Machine-learning estimates, not calculations

crystal  functional  remark  W_sep [J/m^2]
Zn2SnO4(100) [spinel (110)] grown on ScNiBi(110)  estimated r2SCAN+rVV10  -  2.2
Fm-3m Pt(111) on Pbca ZnSb(010)  estimated r2SCAN+rVV10  this method failed a lab check: work of separation  2.6
TbAs(100) grown on cubic CdS(100)  estimated r2SCAN+rVV10  this method failed a lab check: work of separation  1
NdCd(110) grown on CaBr2(110)  estimated r2SCAN+rVV10  this method failed a lab check: work of separation  0.5
Fm-3m Ir(111) on P4/mbm Hf3Ge2(100)  estimated r2SCAN+rVV10  -  4.8
rhombohedral LaAlO3(10-14) grown on HoN(100)  estimated r2SCAN+rVV10  -  1.1
LiGa(111) grown on Na(111)  estimated r2SCAN+rVV10  -  0.7
Pbcn MgTe2O5(001) on Fm-3m Xe(110)  estimated r2SCAN+rVV10  -  0.2
CaPtO3(011) grown on KN3(001)  estimated r2SCAN+rVV10  -  1.1
Ta(110) grown on Bi2Te2Se(0001)  estimated r2SCAN+rVV10  this method failed a lab check: work of separation  2.4
RbSmO2(10-11) grown on P(010)  estimated r2SCAN+rVV10  -  0.3
Re(0001) grown on Zr3Al3C5(0001)  estimated r2SCAN+rVV10  -  3.5
YbHg(110) grown on WB2(10-12)  estimated r2SCAN+rVV10  -  2.5
Cs(100) grown on NbIr(110)  estimated r2SCAN+rVV10  -  1.1
Pnma Ru4Si3(010) on P-6m2 WC(11-20)  estimated r2SCAN+rVV10  -  4
P4/mmm PdHg(110) on P63mc MoN(10-11)  estimated r2SCAN+rVV10  -  2.2
NiSb(10-10) grown on Au(111)  estimated r2SCAN+rVV10  -  1.5
NiSi2(111) grown on hexagonal BN(0001)  estimated r2SCAN+rVV10  this method failed a lab check: work of separation  0.3
Pm-3m AuZn(110) on P63/m AcCl3(10-10)  estimated r2SCAN+rVV10  this method failed a lab check: work of separation  0.3
Pm-3m NdB6(111) on Pmmn Ag3Sn(100)  estimated r2SCAN+rVV10  -  1.3
Cr5B3(112) grown on hexagonal Co(10-10)  estimated r2SCAN+rVV10  -  4.7
Fm-3m ErAs(100) on Fm-3m Ba2MgWO6(100)  estimated r2SCAN+rVV10  this method failed a lab check: work of separation  1.8
Al(100) grown on TaAs(101)  estimated r2SCAN+rVV10  -  2.5
P4/mmm NbRu(101) on P63/mmc MnAs(10-10)  estimated r2SCAN+rVV10  -  2.8
P-6m2 NbN(10-11) on I-4 Zr3Te(110)  estimated r2SCAN+rVV10  -  4.1
R-3m PtCoO2(01-12) on I41md NbAs(103)  estimated r2SCAN+rVV10  -  1.7
Gd3BiO3(100) grown on InS(100)  estimated r2SCAN+rVV10  -  1.3
Pm-3n W(100) on P63/mmc AuSn(10-11)  estimated r2SCAN+rVV10  -  3.2
AlN(10-10) grown on Cu2MgSiSe4(010)  estimated r2SCAN+rVV10  -  1
I4/mcm CoSn2(110) on Im-3m Li(110)  estimated r2SCAN+rVV10  -  1.9
Pd4Se(100) grown on ZrB2(11-20)  estimated r2SCAN+rVV10  -  4.4
NiSi(111) grown on Ba3SiO5(112)  estimated r2SCAN+rVV10  this method failed a lab check: work of separation  0.9